{"formula": "amorphous Nd0.7Hf0.3O1.2N0.3 on GaN", "xc": "ML-r²SCAN with hybrid band edges", "remark": "a learned potential made the glass; this method failed a lab check; 4f levels left out", "conduction band offset (CBO, Nd0.7Hf0.3O1.2N0.3 relative to GaN) [eV]": 1.25}
{"formula": "Ga2AsP/Si0.6Nb0.4O2.2 interface", "xc": "ML-r²SCAN with hybrid band edges", "remark": "a learned potential made the glass; this method failed a lab check", "conduction band offset (CBO, Si0.6Nb0.4O2.2 relative to Ga2AsP) [eV]": 0.90}
{"formula": "GaN/Al0.5Ca0.5O0.76N0.33 interface", "xc": "ML-r²SCAN with hybrid band edges", "remark": "a learned potential made the glass; this method failed a lab check", "conduction band offset (CBO, Al0.5Ca0.5O0.76N0.33 relative to GaN) [eV]": 1.25}
{"formula": "amorphous Si0.9Ca0.1O1.9 on GaP", "xc": "ML-r²SCAN with hybrid band edges", "remark": "a learned potential made the glass; this method failed a lab check", "conduction band offset (CBO, Si0.9Ca0.1O1.9 relative to GaP) [eV]": 3.06}
{"formula": "GaN/Hf0.7Pr0.3O1.85 interface", "xc": "ML-r²SCAN with hybrid band edges", "remark": "a learned potential made the glass; this method failed a lab check; 4f levels left out", "conduction band offset (CBO, Hf0.7Pr0.3O1.85 relative to GaN) [eV]": 1.80}
{"formula": "Ge/Hf0.7B0.3O1.59N0.18 interface", "xc": "ML-r²SCAN with hybrid band edges", "remark": "a learned potential made the glass; this method failed a lab check", "conduction band offset (CBO, Hf0.7B0.3O1.59N0.18 relative to Ge) [eV]": 2.69}
{"formula": "1L-WSe2/Si0.9Ga0.1O1.67N0.19 interface", "xc": "ML-r²SCAN with hybrid band edges", "remark": "a learned potential made the glass; this method failed a lab check", "conduction band offset (CBO, Si0.9Ga0.1O1.67N0.19 relative to WSe2) [eV]": 1.81}
{"formula": "InGaAs2/La2Si2O7 interface", "xc": "ML-r²SCAN with hybrid band edges", "remark": "a learned potential made the glass; this method failed a lab check", "conduction band offset (CBO, La2Si2O7 relative to InGaAs2) [eV]": 3.60}